{"formula": "LiV3I8", "sg": "#166", "xc": "ML-r2SCAN+U+rVV10", "N(E_F) [per eV per atom]": 0.512}